Within ML-r2SCAN+rVV10, H10N45O8Ta37 glass (density 1.570 g/cm³) (remark: a learned potential made the glass) is found to have a formation energy E_f of -1.22 eV per atom. Within ML-r2SCAN+rVV10, B0.4Sr0.35Al0.2Si0.05O1.35 glass (remark: a learned potential made the glass) is found to have a formation energy E_f of -3.04 eV per atom. Within ML-r2SCAN+rVV10, C45N19O15Si21 glass (density 2.655 g/cm³) (remark: a learned potential made the glass) is found to have a formation energy E_f of -0.59 eV per atom. Al0.44Si0.28Y0.2P0.08O1.72 glass was studied in ML-r2SCAN+rVV10 (remark: a learned potential made the glass), where its formation energy E_f equals -3.22 eV per atom. Within ML-r2SCAN+rVV10, amorphous Ge54In46 oxide (remark: a learned potential made the glass) is found to have a formation energy E_f of -1.76 eV per atom. La0.47Hf0.32Ti0.21O1.765 glass was studied in ML-r2SCAN+rVV10 (remark: a learned potential made the glass), where its formation energy E_f equals -3.70 eV per atom. Within ML-r2SCAN+rVV10, Hf0.8W0.12Bi0.08O2.08 glass (remark: a learned potential made the glass) is found to have a formation energy E_f of -3.33 eV per atom. Within ML-r2SCAN+rVV10, La0.43Zr0.42Al0.15O1.71 glass (remark: a learned potential made the glass) is found to have a formation energy E_f of -3.67 eV per atom.